Formula; Symmetry; Functional; Remark; Result
Ti₃SiC₂/c-BN(001) contact; -; ML-DFT-r2SCAN; -; γ_int 0.65 J/m²
Si₀.₄₇B₀.₂₄Al₀.₁₉P₀.₁O₁.₈₃₅ glass; -; ML-r²SCAN+rVV10; a learned potential made the glass; density 2.21 g/cm3
PdZnO₃; Imma; ML-DFT-r2SCAN; -; G-modulus 49 GPa
Zr2Si on In2AsP(001); -; ML-DFT-r2SCAN; -; γ_int -0.17 J/m²